Estimates, from a fitted model

# ML-estimated band gap [eV]; ML-estimated polycrystalline shear modulus [GPa]; ML-estimated heat of formation [eV/atom]; ML-estimated average atomic volume [Å³]
GdY3S6 | 2.1 34.6 -2.37 22.8
Cd0.8In1.89Al0.21Ag0.1Te4 | 1.2 14.4 -0.45 34.2
HoIr2O10 | 1.0 24.0 -1.01 15.28
Ho5S7 | 2.7 38.8 -2.35 21.9
SnH5CI2.04Br0.96N2 | 1.8 5.5 -0.33 19.84
Ba0.9Sr0.1GeP2O8 | 6.2 51 -2.69 12.88
ordered Zn1.5Hg4.5S3HCl7 | 3.0 10.1 -0.77 24.3
Si0.76Ge0.24 | 1.0 61 -0.05 20.6
Nb10S40I3 | 1.5 12.3 -0.68 24.3
NiHgIrO4 (Fd-3m) | 1.1 41.1 -0.91 11.88
CsInS1.9Se0.1 | 3.2 10.4 -1.17 32.1
Ag3MoSe6V | 0.9 12.7 -0.39 23.8
Co2BiSb3O12 | 2.0 83 -1.48 11.48
Ga1.5Cu0.3Se2.7 | 1.8 23.9 -0.70 23.9
Li2S3Se2O14 | 4.9 16.4 -1.43 13.01
CsSnAsS5 | 2.3 10.6 -0.62 28.5